Learned estimates of DFT results.

We ran ML-DFT-HSE06 on CoSi3P3 (space group P2_1, #4) and found that its clamped-ion polarisability is 21.4 Å³ per formula unit. We ran ML-DFT-HSE06 on GaTaO4 (gallium tantalate) (space group Pna2_1, #33) and found that its clamped-ion polarisability is 8.1 Å³ per formula unit. When SbCuS2 (space group Imm2, #44) is calculated with ML-r2SCAN and r2SCAN+rVV10, the clamped-ion polarisability is 15.9 Å³ per formula unit. When Ag3WO4F (space group P-43n, #218) is calculated with ML-DFT-HSE06, the clamped-ion polarisability is 16.3 Å³ per formula unit. We ran ML-r2SCAN and r2SCAN+rVV10 on Ga4SbS12 (space group Cc, #9) and found that its clamped-ion polarisability is 63.5 Å³ per formula unit. We ran ML-DFT-HSE06 on Mg2LaSbO6 (space group Pmn21) and found that its clamped-ion polarisability is 12.9 Å³ per formula unit. When LuF3 (lutetium fluoride) (space group R-3c, #167) is calculated with ML-DFT-HSE06, the clamped-ion polarisability is 3.77 Å³ per formula unit. We ran ML-DFT-r2SCAN on KNa3Sc4C8O24 (space group I-4m2, #119) and found that its clamped-ion polarisability is 38.4 Å³ per formula unit. We ran ML-DFT-HSE06 on Sr2Fe2O2S3 (space group C2/m, #12) and found that its clamped-ion polarisability is 25.6 Å³ per formula unit. When MgMnF6 (space group R-3) is calculated with ML-r2SCAN+U and HSE06, the clamped-ion polarisability is 7.1 Å³ per formula unit. When LuAgSe2 (space group P-42_1m, #113) is calculated with ML-DFT-HSE06, the clamped-ion polarisability is 15.5 Å³ per formula unit. When Ca2Pt3O8 (space group R-3m, #166) is calculated with ML-DFT-HSE06, the clamped-ion polarisability is 23.1 Å³ per formula unit. We ran ML-r2SCAN+U and HSE06 on Ca3Mn2TiO9 (space group P-3m1, #164) and found that its clamped-ion polarisability is 24.2 Å³ per formula unit. When InV3O9 (space group C2/c) is calculated with ML-DFT-r2SCAN, the clamped-ion polarisability is 23.6 Å³ per formula unit. When Ba2RhSbO6 (space group P2_1/c, #14) is calculated with ML-DFT-HSE06, the clamped-ion polarisability is 19.1 Å³ per formula unit. We ran ML-DFT-HSE06 on BaLaInS4 (space group P21/m) and found that its clamped-ion polarisability is 26.1 Å³ per formula unit. When Gd2CuO4 (gadolinium cuprate) (space group I4/mmm, #139) is calculated with ML-PBEsol+U, the clamped-ion polarisability is 13.2 Å³ per formula unit. We ran ML-DFT-HSE06 on Ba3Ga2Se6 (space group R3) and found that its clamped-ion polarisability is 48.3 Å³ per formula unit. When KLi3CrMo2Br7O6 (space group C2/c, #15) is calculated with ML-DFT-HSE06, the clamped-ion polarisability is 43.1 Å³ per formula unit. When LaNb2O6 (space group P-1, #2) is calculated with ML-DFT-HSE06, the clamped-ion polarisability is 17.7 Å³ per formula unit. When CoCa2(CO3)2F2 (space group Cmcm) is calculated with ML-DFT-r2SCAN, the clamped-ion polarisability is 13.1 Å³ per formula unit. When CaMg3Se4 (space group P-3m1) is calculated with ML-DFT-r2SCAN, the clamped-ion polarisability is 25.9 Å³ per formula unit. When Bi2MgPtS6 (space group P2_1/c, #14) is calculated with ML-DFT-HSE06, the clamped-ion polarisability is 39.0 Å³ per formula unit. When KCa(GeO3)F (space group P-6m2) is calculated with ML-DFT-r2SCAN, the clamped-ion polarisability is 8.9 Å³ per formula unit. When Ga4TeSe3 (space group P3m1, #156) is calculated with ML-r2SCAN and r2SCAN+rVV10, the clamped-ion polarisability is 30.3 Å³ per formula unit. We ran ML-PBEsol+U on MnTi2O6 (space group C2/m, #12) and found that its clamped-ion polarisability is 16.1 Å³ per formula unit. When hexagonal chlorapatite Ca5(PO4)3Cl is calculated with ML-DFT-r2SCAN, the clamped-ion polarisability is 25.2 Å³ per formula unit. We ran ML-DFT-HSE06 on Zn2NiAsO6 (space group C2/c, #15) and found that its clamped-ion polarisability is 13.3 Å³ per formula unit. When Be2Si2As3P (space group C2, #5) is calculated with ML-DFT-r2SCAN, the clamped-ion polarisability is 26.3 Å³ per formula unit. When Sr4GeF10 (space group I4/m) is calculated with ML-DFT-HSE06, the clamped-ion polarisability is 17.0 Å³ per formula unit. When BaMg3SnN4 (space group Cm, #8) is calculated with ML-DFT-r2SCAN, the clamped-ion polarisability is 19.4 Å³ per formula unit. When Lu3Sc21GaAu3O40 (space group I2_12_12_1, #24) is calculated with ML-DFT-HSE06, the clamped-ion polarisability is 64.0 Å³ per formula unit.